Output of a DFT surrogate for materials that may not exist:

ML-r2SCAN with HSE06 band edges run on Sr2GeS4 [Pnma, orthorhombic], Sr antisite on the Ge site (Sr_Ge), in the growth that favours it most (remark: further charges may be stable) finished: defect formation energy E^f for a mid-gap Fermi level = 2.9 eV
an ML model of a dielectric-dependent hybrid+SOC run on β-(Al0.75In0.25)2O3/β-Al0.5In0.25Ga1.25O3 heterojunction on a (001) β-Ga2O3 substrate (remark: this method failed a lab check) finished: valence band offset of β-Al1.5In0.5O3 with respect to β-Al0.5In0.25Ga1.25O3 = -0.3 eV
ML-r²SCAN run on ThTe2O6 [P21/c, monoclinic], neutral Te vacancy (V_Te), Te-rich finished: ΔE_f = 5.8 eV
ML-r²SCAN run on MnMgY2YbC7 [P4/mmm, tetragonal] finished: Drude plasma energy ħΩ_p = 1.8 eV
ML-r²SCAN run on Mg2InTaN4 [Pna21] finished: effective mass of holes = 2.6 m₀
ML-r²SCAN run on Au6Cu2Al8LaSr3 [I212121, orthorhombic] finished: E_form = -0.6 eV atom⁻¹
ML-r2SCAN+rVV10 with HSE06 band edges run on monoclinic Y2Si2O7(010)/cubic GaAs(100) stack finished: valence band offset of Y2Si2O7 with respect to GaAs = -3.6 eV
an ML model of the study of adsorption in HSE06 (starting from r2SCAN's structures) run on IrCa3AgO6(11-20) [R-3c, rhombohedral] finished: adsorption energy E_ads of H at the HSE06 level = -1.1 eV
ML-r2SCAN with HSE06's shift run on amorphous Si71Zr29 oxide (remark: a learned potential made the glass; this method failed a lab check) finished: estimated Tauc bandgap E_g = 5.9 eV
ML-r2SCAN+U and PBEsol+U run on TaMn3Tl3F14 [P-3m1] finished: static k value = 18
an ML model of the study of a defect (r2SCAN+rVV10, against HSE06's band edges) run on InSiAs [Imm2, orthorhombic], Cl interstitial defect (Cl_i) (remark: further charges may be stable) finished: defect formation enthalpy at mid-gap E_F under the growth conditions most favourable to the defect = 2.4 eV
ML-r2SCAN+rVV10 run on amorphous TiO2-HfO2-BaO (molar ratio 75:18:7) (remark: a learned potential made the glass) finished: volumetric mass density = 5.1 g/cm^3